Machine-learning estimates, not calculations

At the ML-r²SCAN+rVV10 level, Y2C3 (110) deposited on Ni (110) shows an ideal work of separation of 3.48 J/m².
At the ML-r²SCAN+rVV10 level, MoP (10-11) deposited on SrO (100) (remark: this method failed a lab check: work of separation) shows an ideal work of separation of 1.01 J/m².
At the ML-r²SCAN+rVV10 level, MgAl2O4 (110) deposited on SnO2 (110) shows an ideal work of separation of 1.26 J/m².
At the ML-r²SCAN+rVV10 level, NbP (001) deposited on BAs (110) (remark: this method failed a lab check: work of separation) shows an ideal work of separation of 3.41 J/m².
According to ML-r²SCAN+rVV10, Ti (0001) deposited on Cs2GeF6 (111) (remark: this method failed a lab check: work of separation) has an ideal work of separation of 0.66 J/m².
According to ML-r²SCAN+rVV10, FeCo (110) deposited on AlPO4 (0001) (remark: this method failed a lab check: work of separation) has an ideal work of separation of 1.41 J/m².
According to ML-r²SCAN+rVV10, CdSiAs2 (110) deposited on GeS (100) has an ideal work of separation of 0.3 J/m².
At the ML-r²SCAN+rVV10 level, P-3m1 Ta2C(0001) on Fd-3m NdPt2(110) shows an ideal work of separation of 4.29 J/m².
According to ML-r²SCAN+rVV10, Im-3m Nb(110) on Pnma PdSi(111) has an ideal work of separation of 4.32 J/m².
At the ML-r²SCAN+rVV10 level, Cu (111) deposited on V2GaC (0001) shows an ideal work of separation of 4.31 J/m².
At the ML-r²SCAN+rVV10 level, Ni2B (211) deposited on RbDyO2 (10-11) (remark: this method failed a lab check: work of separation) shows an ideal work of separation of 0.75 J/m².
According to ML-r²SCAN+rVV10, Fm-3m HfN(100) on R-3m Ca2PI(10-14) (remark: this method failed a lab check: work of separation) has an ideal work of separation of 0.85 J/m².
At the ML-r²SCAN+rVV10 level, Pm-3m BaNbO3(111) on Pm-3m FeCo(110) shows an ideal work of separation of 3.24 J/m².
At the ML-r²SCAN+rVV10 level, Pm-3m HoRh(100) on I41/a ZrGeO4(001) (remark: this method failed a lab check: work of separation) shows an ideal work of separation of 3.14 J/m².
According to ML-r²SCAN+rVV10, ZrC (100) deposited on In (101) has an ideal work of separation of 1.53 J/m².
According to ML-r²SCAN+rVV10, Fm-3m ZrN(100) on Fm-3m CdF2(110) (remark: this method failed a lab check: work of separation) has an ideal work of separation of 2.23 J/m².
According to ML-r²SCAN+rVV10, TiAlN2 (001) [rock salt (100)] deposited on FeSe2 (001) (remark: this method failed a lab check: work of separation) has an ideal work of separation of 1.96 J/m².
According to ML-r²SCAN+rVV10, Mg (0001) deposited on bcc W (111) has an ideal work of separation of 2.85 J/m².
At the ML-r²SCAN+rVV10 level, hexagonal C (0001) deposited on YbIn (111) shows an ideal work of separation of 0.8 J/m².
At the ML-r²SCAN+rVV10 level, P42/mnm IrO2(110) on P63/mmc Ta2AlC(0001) shows an ideal work of separation of 5.03 J/m².
According to ML-r²SCAN+rVV10, RbNdO2 (0001) deposited on Sc2S3 (001) has an ideal work of separation of 0.42 J/m².
At the ML-r²SCAN+rVV10 level, Ca (111) deposited on Cs (110) shows an ideal work of separation of 0.36 J/m².
At the ML-r²SCAN+rVV10 level, Pm-3m ScPt3(100) on F-43m AlAs(100) (remark: this method failed a lab check: work of separation) shows an ideal work of separation of 3.45 J/m².
At the ML-r²SCAN+rVV10 level, CuAl (11-2) deposited on Cu2ZnGeS4 (110) (remark: this method failed a lab check: work of separation) shows an ideal work of separation of 1.21 J/m².